Surrogate-model predictions

Compound  Case  Method  Result
α-quartz GeO2  interstitial H adjacent to one Ca atom in place of a host Ge atom  ML-estimated HSE06  binding energy of the pair in charge state 0 2.04 eV
hexagonal La2O3  complex of an Y atom occupying a La site and an extra, interstitial Cu atom  surrogate HSE06  binding energy (positive if they attract) (Y_La(0) + Cu_i(-1) → Y_La–Cu_i(-1)) 0.28 eV
sinoite (Si2N2O)  Mg occupying one Si site as a nearest neighbour of Mg on the Si sublattice  ML-predicted HSE06  E_B (neutral) 2.17 eV
germanium  O_Ge-P_Ge pair  ML-predicted HSE06  energy lowering upon pairing, O_Ge(-1) + P_Ge(+1) → O_Ge–P_Ge(0) 1.24 eV
bulk 2H-WSe2  Ba on the W site next to Cl in place of one Se atom  surrogate HSE06  neutral-state association energy 2.19 eV
monoclinic ZrO2  complex of N substituting for O and an O interstitial  ML-estimated HSE06  energy lowering upon pairing, N_O(-1) + O_i(0) → N_O–O_i(-1) 0.54 eV
bixbyite In2O3  Mg_In-S_O pair  surrogate HSE06  binding energy in the neutral charge state 1.2 eV
β-Ga2O3  C substituting for O in the first coordination shell of substitutional Ag on the Ga site  surrogate HSE06  binding energy (Fermi level at the host's own trapped hole's level) 3.73 eV